Machine-learning estimates, not calculations

Q: What does ML-HSE06 give for a vacancy of Hf next to interstitial Cr in monoclinic HfO2?
A: The binding energy when E_F lies at the conduction band's bottom is 0.78 eV.